Estimates, from a fitted model

# ML-estimated band gap [eV]; ML-estimated fusion temperature [K]; ML-estimated shear modulus [GPa]; ML-estimated Young's modulus [GPa]; ML-estimated highest optical phonon frequency [cm⁻¹]
Zn4Hg3S3Cl4O14: 4.20 880 17.2 45.0 1218
Al0.42Ga0.58As0.56Sb0.44: 1.28 1200 38.0 92 360
NaInS₁.₆₇Se₀.₃₃: 2.86 1200 24.8 62 298
KBaAl5O9: 5.84 2000 44.7 117 971
Mg₃In₂O₆: 4.06 2100 66 176 653
DyP2: 0.84 1800 55 135 407
EuIn₆Cu₂GeSe₁₃: 1.29 1200 17.8 45.2 273
GaPtSe: 1.05 1300 51 132 291
Na₂SiSb₂: 0.98 860 10.4 26.5 374
Lu₂Se₃O₁₂ (P2₁/c): 4.93 1100 27.3 70 990
Sc₂HgSe₄: 1.01 1500 21.2 56 276
MgGa₂H₂O₅: 5.21 1400 70 179 2181
K₃LiSn₃Se₈: 2.12 850 9.9 25.2 320
Cu3LaS3: 1.64 1400 32.6 83 316
Ag₅.₉₉Na₀.₀₁PS₅Br: 2.03 940 11.5 30.7 502
TeGa₂Se₄: 1.84 1000 20.7 49.4 284